Estimates for ideal, clean interfaces

Fm-3m Rb2S(111) on F-43m GaP(110) | estimated r²SCAN+rVV10 | work of separation 0.29 J/m²